Within ML-r2SCAN, Mn5Rh in #189 is found to have an intraband plasma frequency of 3.2 eV.
DyCdGa in #186 was studied in ML-r2SCAN, where its intraband plasma frequency equals 2.3 eV.
Sr4Al2Pd2PtRh in #59 was studied in ML-r2SCAN, where its intraband plasma frequency equals 3.1 eV.
Y2Pd2Ge in #12 was studied in ML-r2SCAN, where its intraband plasma frequency equals 2.6 eV.
La12Cu2Ag4SnIr2Se3 in Imma was studied in ML-r²SCAN+rVV10, where its intraband plasma frequency equals 1.9 eV.
Within ML-r2SCAN, Y4Ga2TePdAu4 in #127 is found to have an intraband plasma frequency of 3.4 eV.
Within ML-r2SCAN, BaZnTe2S4 in #121 is found to have an intraband plasma frequency of 3.1 eV.
Within ML-r2SCAN, LiCa4Ga in #216 is found to have an intraband plasma frequency of 2.0 eV.
Within ML-r2SCAN, Ba3Mg3Ge in #12 is found to have an intraband plasma frequency of 1.8 eV.
VCr2GeTe8 in #12 was studied in ML-r²SCAN+rVV10, where its intraband plasma frequency equals 2.3 eV.
YMnRh2Ga4 in R-3m was studied in ML-r2SCAN, where its intraband plasma frequency equals 3.8 eV.
Hf6VB2Sb2W2 in Cm was studied in ML-r2SCAN, where its intraband plasma frequency equals 2.4 eV.
Within ML-r2SCAN, Mn5Ga6In in Cmmm is found to have an intraband plasma frequency of 3.6 eV.
Within ML-r2SCAN, CuZn4 in #87 is found to have a r2SCAN plasma frequency of 9.4 eV.
Within ML-r2SCAN, Y2Co3Ru in #194 is found to have an intraband plasma frequency of 2.9 eV.
Within ML-r2SCAN, La2NiAu4Sn2 in #139 is found to have an intraband plasma frequency of 4.3 eV.